HgNb2O6 [Pbca] by ML-hybrid DFT (HSE06) -> predicted least direct gap 3.97 eV
SrPbLa2Ga2O8 [P2_1] by ML-hybrid DFT (HSE06) -> predicted least direct gap 4.75 eV
Y3Sc3Ag6Sn2Se16 [P-1] by ML-r²SCAN+rVV10 -> predicted least direct gap 0.93 eV
MgAs2P2 [P41212] by ML-DFT (r2SCAN) -> predicted least direct gap 1.45 eV
NaBe2BO4 [I-42m] by ML-DFT (r2SCAN) -> predicted least direct gap 6.95 eV
NaAg2YBr6 [R3] by ML-hybrid DFT (HSE06) -> predicted least direct gap 3.88 eV
SrScGa6BSe5 [Pbca] by ML-DFT (r2SCAN) -> predicted least direct gap 0.96 eV
C10H8N2O4 [P2_1] by ML-hybrid DFT (HSE06) -> predicted least direct gap 3.50 eV
OsIrSiP3 [Pm] by ML-hybrid DFT (HSE06) -> predicted least direct gap 1.55 eV
Fr6CdIBr6Cl [Fm-3m] by ML-hybrid DFT (HSE06) -> predicted least direct gap 4.05 eV
KSrSb [P4/nmm] by ML-hybrid DFT (HSE06) -> predicted least direct gap 1.92 eV
ZrO(CO3) [C2/m] by ML-r²SCAN+rVV10 -> predicted least direct gap 4.33 eV
Sr2VO4 [Pbam] by ML-hybrid DFT (HSE06) -> predicted least direct gap 3.15 eV
Cs2Th2UPd2Se7 [C2/m] by ML-hybrid DFT (HSE06) -> predicted least direct gap 1.44 eV
Ba5PbCr4O18 [C2] by ML-hybrid DFT (HSE06) -> predicted least direct gap 3.52 eV
YSi3N5 [P21/m] by ML-DFT (r2SCAN) -> predicted least direct gap 3.79 eV
Au3PoCl7 [Cm] by ML-hybrid DFT (HSE06) -> predicted least direct gap 2.41 eV
CsLi2CeSe2 [P-3m1] by ML-hybrid DFT (HSE06) -> predicted least direct gap 1.83 eV
K2TiF6 [P321] by ML-hybrid DFT (HSE06) -> predicted least direct gap 7.26 eV
Rb2Ca2USe6 [C2/m] by ML-r²SCAN+rVV10 -> predicted least direct gap 1.11 eV
LiS3 [P2_1/c] by ML-hybrid DFT (HSE06) -> predicted least direct gap 2.16 eV
C7H4Cu3O5P [P21/c] by ML-hybrid DFT (HSE06) -> predicted least direct gap 2.85 eV
Rb11Bi5O12 [Cm] by ML-r²SCAN+rVV10 -> predicted least direct gap 1.74 eV
ZrIn2CuGe2O10 [Fd-3m] by ML-hybrid DFT (HSE06) -> predicted least direct gap 3.29 eV